Neural-network predictions for real and hypothetical materials (not first-principles results):

1. 1L-BiOBr supported on HfN (100): ML-r2SCAN+rVV10 with HSE06 band edges (remark: this method failed a lab check) n-type barrier height -0.89 eV
2. 1L-PtSe$_2$ supported on NbSe$_2$: ML-r2SCAN+rVV10 with HSE06 band edges (remark: this method failed a lab check) n-type barrier height 1.34 eV
3. monolayer ZrNCl on ZrSiS: ML-r2SCAN+rVV10 with HSE06 band edges (remark: this method failed a lab check) n-type barrier height 0.34 eV
4. 1L-GaS supported on Ta (110): ML-r2SCAN+rVV10 with HSE06 band edges (remark: this method failed a lab check) n-type barrier height 1.61 eV
5. 1L-WSe$_2$ supported on VN (100): ML-r2SCAN+rVV10 with HSE06 band edges (remark: this method failed a lab check) n-type barrier height 0.43 eV
6. 1L-WSSe (S side down) supported on NiSi$_2$ (111): ML-r2SCAN+rVV10 with HSE06 band edges (remark: this method failed a lab check) n-type barrier height 0.54 eV
7. 1L-α-In$_2$Se$_3$ (tetrahedral In down) supported on NiSi$_2$ (111): ML-r2SCAN+rVV10 with HSE06 band edges (remark: this method failed a lab check) n-type barrier height 0.51 eV
8. 1L-ZrNCl supported on Cu (100): ML-r2SCAN+rVV10 with HSE06 band edges (remark: this method failed a lab check) n-type barrier height 0.12 eV
9. 1L-SnS$_2$ supported on PdBi$_2$: ML-r2SCAN+rVV10 with HSE06 band edges (remark: this method failed a lab check) n-type barrier height 0.17 eV
10. 1L-PtSe$_2$ supported on Re (0001): ML-r2SCAN+rVV10 with HSE06 band edges (remark: this method failed a lab check) n-type barrier height 1.05 eV
11. 1L-PdS$_2$ supported on Cu (100): ML-r2SCAN+rVV10 with HSE06 band edges (remark: this method failed a lab check) n-type barrier height 0.58 eV
12. 1L-SnS supported on Hf (0001): ML-r2SCAN+rVV10 with HSE06 band edges (remark: this method failed a lab check) n-type barrier height 1.08 eV
13. 1L-MoSSe (S side down) supported on VSe$_2$: ML-r2SCAN+rVV10 with HSE06 band edges (remark: this method failed a lab check) n-type barrier height 0.77 eV
14. 1L-MoSe$_2$ supported on TiSe$_2$: ML-r2SCAN+rVV10 with HSE06 band edges (remark: this method failed a lab check) n-type barrier height 1.54 eV
15. 1L-ZrS$_3$ supported on NbC (100): ML-r2SCAN+rVV10 with HSE06 band edges (remark: this method failed a lab check) n-type barrier height 0.01 eV
16. 1L-GeS supported on Ru (10$\bar{1}$0): ML-r2SCAN+rVV10 with HSE06 band edges (remark: this method failed a lab check) n-type barrier height 0.69 eV